amorphous aluminum sodium bismuth oxide (Na/(Al+Na+Bi) = 0.14, Bi/(Al+Na+Bi) = 0.12) | ML-r2SCAN+rVV10 (remark: a learned potential made the glass) | Young modulus 109 GPa
a-Se-S-In (26 at.% S and 2 at.% In, balance Se) | ML-r2SCAN+rVV10 (remark: a learned potential made the glass) | Young modulus 11.2 GPa
amorphous boron magnesium aluminum oxide (B₀.₈₁Mg₀.₁₅Al₀.₀₄O₁.₄₂₅) | ML-r2SCAN+rVV10 (remark: a learned potential made the glass) | Young modulus 47.3 GPa
amorphous Hf58Zr37Y5 oxide | ML-r2SCAN+rVV10 (remark: a learned potential made the glass) | Young modulus 144 GPa
amorphous titanium lanthanum aluminum niobium oxide (La/(Ti+La+Al+Nb) = 0.28, Al/(Ti+La+Al+Nb) = 0.1, Nb/(Ti+La+Al+Nb) = 0.09) | ML-r2SCAN+rVV10 (remark: a learned potential made the glass) | Young modulus 104 GPa
amorphous Ni70Zr16Si14 | ML-r²SCAN (remark: a learned potential made the glass; the modulus is about 15% above a fully relaxed glass's) | Young modulus 127 GPa
a-Te-Sb-Ge (36 at.% Sb and 23 at.% Ge, balance Te) | ML-r2SCAN+rVV10 (remark: a learned potential made the glass) | Young modulus 26.8 GPa
amorphous Si45Al34Cu15B6 oxynitride with 50% N | ML-r2SCAN+rVV10 (remark: a learned potential made the glass) | Young modulus 160 GPa
amorphous tin titanium yttrium oxide (Ti/(Sn+Ti+Y) = 0.22, Y/(Sn+Ti+Y) = 0.12) | ML-r2SCAN+rVV10 (remark: a learned potential made the glass) | Young modulus 126 GPa
amorphous Zr41Pb33Al26 oxide | ML-r2SCAN+rVV10 (remark: a learned potential made the glass) | Young modulus 72 GPa
a-SiScON (30.8 at.% Si, 4.6 at.% Sc, 56.9 at.% O and 7.8 at.% N) | ML-r2SCAN+rVV10 (remark: a learned potential made the glass) | Young modulus 84 GPa
amorphous zinc aluminum oxide (Zn₀.₈₈Al₀.₁₂O₁.₀₆) | ML-r2SCAN+rVV10 (remark: a learned potential made the glass) | Young modulus 91 GPa
Ti-P-Al amorphous alloy (18 at.% P and 11 at.% Al, balance Ti) | ML-r²SCAN (remark: a learned potential made the glass; the modulus is about 15% above a fully relaxed glass's) | Young modulus 137 GPa
amorphous Sn68Zn26La6 oxide | ML-r2SCAN+rVV10 (remark: a learned potential made the glass) | Young modulus 118 GPa
amorphous zirconium scandium tantalum oxide (Sc/(Zr+Sc+Ta) = 0.27, Ta/(Zr+Sc+Ta) = 0.1) | ML-r2SCAN+rVV10 (remark: a learned potential made the glass) | Young modulus 136 GPa
a-S-Ge-Sn (36 at.% Ge and 11 at.% Sn, balance S) | ML-r2SCAN+rVV10 (remark: a learned potential made the glass) | Young modulus 30.7 GPa